Machine-learning estimates (not simulated directly).

With ML-r²SCAN shifted to the HSE06 gap + spin-orbit coupling, we obtain for tetragonal ordered Mg2Sn0.5Ge0.5 (No. 123) a refractive index at 589 nm (across c) of 5.06. Calculations on hexagonal KNa5S3 (No. 190) with ML-r²SCAN shifted to the HSE06 gap yield a refractive index at 589 nm (across c) of 1.94.